These calculated values have been blurred a little, so none is exact.

The approximate r2SCAN (VASP, relaxed, spin orbit: False) value of the shift of the electron barrier for the In dopant occupying void site 1, surrounded by 4 Ti and 6 Si atoms, in the film of amorphous-Ti0.50Si0.50-on-Si contact sample 3 is 0.0 eV.
For the arsenic-carbon pair (As_Si–C_i) in diamond cubic Si, approximate hybrid DFT (HSE06) gives the binding energy (positive if they attract) (between neutral defects) as 0.2 eV.
For the hole barrier from the first layer into the second of the Ge0.375Si0.625/Ge interface on a (001) Si0.5Ge0.5 substrate, approximate HSE06 + spin-orbit coupling yields -0.8 eV.
Our approximate DFT (r2SCAN) estimate of the segregation energy (from the interior of GaAs) for the N-on-As or N-on-P substitutional defect at the interface of In0.5Ga0.5P on (001) GaAs (0.78×10¹⁴ atoms/cm²) is -0.31 eV.
We report the approximate DFT (r2SCAN) transition level above valence band (+2/+1) for the nitrogen-vacancy pair (N_O–Vac_La) in rhombohedral LaAlO3 (No. 167) as 0.56 eV.
Approximate HSE06 + spin-orbit coupling segregation energy from the bulk for the aluminum dopant replacing silicon at site 4 of atomic plane 4 (coordinated by 4 Si) at the interface between silicon and amorphous Ti0.50Si0.50, sample 9: -1.1 eV.
Going by approximate DFT (r2SCAN), the lowest energy found relative to the nearest pair (charge +3, 4.34 Å apart) for the titanium-vacancy pair (Ti_In–Vac_O) in c-In2O3 should be about 0.19 eV.
The value we adopt for the approximate PBE0 binding energy (positive if they attract) (Ge_Y(-1) + H_i(-1) → Ge_Y–H_i(-2)) of Ge on Y's site next to interstitial H in cubic Y2O3 (Ia-3) is about -0.12 eV.
The approximate DFT (r2SCAN) binding energy (positive if they attract) (As_Te(-1) + v_Cd(0) → As_Te–v_Cd(-1)) for the arsenic-vacancy pair (As_Te–Vac_Cd) in zinc blende CdTe (No. 216) (remark: the host may rearrange around As_Te–v_Cd(-1); As_Te–v_Cd can rearrange into a lower defect) is about 0.26 eV.
